Approximate values: calculated results with some random noise added.

Modelling MoSeTe/gallium(II) sulfide bilayer with approximate r²SCAN+rVV10 with HSE06 band edges, one finds that the electron barrier from the lower sheet into the upper is about 0.0 eV.
With approximate HSE06, the binding energy (positive if they attract) (B_Si(-1) + v_O(+2) → B_Si–v_O(+1)) for B_Si-v_O in hafnium orthosilicate (I4_1/amd) is 3.0 eV.
Turning to B_Si-Ti_Hf in hafnon (hafnium orthosilicate), the approximate r²SCAN lowest energy found relative to the nearest pair (charge -1, 4.65 Å apart) amounts to about 0.1 eV.
Density functional theory with approximate HSE06 puts the metastable transition level below conduction band (+4/+3) for C_N-Zn_Ga in wurtzite gallium(III) nitride at about 1.82 eV.
Modelling a (10-12) Ru GB with C solute in interstitial void 1 with approximate r²SCAN, one finds that the segregation energy per defect is -0.50 eV.
[approximate PBE0] The binding energy (positive if they attract) (Ti_Hf(-2) + v_O(-2) → Ti_Hf–v_O(-4)) for Ti on Hf's site next to a vacancy of O in HfO2 (Pca21) is about -0.17 eV.
The approximate r²SCAN result for the segregation energy (from the interior of In0.5Al0.5As) of Be incorporated on Al or In sites at the In0.5Al0.5As/InP(001) heterojunction interface (1.43·10¹⁴ at./cm²) is about 0.0 eV.
For the hole barrier from the lower sheet into the upper of In2Se3-tet on HfSe3 (remark: this method failed a lab check: barrier for holes), approximate r²SCAN+rVV10 with HSE06 band edges yields -0.2 eV.
Using approximate r²SCAN, we find that the lowest energy found relative to the nearest pair (charge +2, 5.67 Å apart) for Te_As-Te_As in zinc-blende gallium(III) arsenide is -0.2 eV.
Approximate r²SCAN predicts the unrelaxed work of separation for the alumina/crystalline Mo3VC4 interface, with 2 O/nm² at the interface (remark: a learned potential made the glass) to be about 2.63 J/m².
Evaluating the valence offset (film less substrate) for a film of t-HfO2 (100) on cubic germanium telluride (110) with approximate r²SCAN+rVV10 with HSE06 band edges gives -3.60 eV.
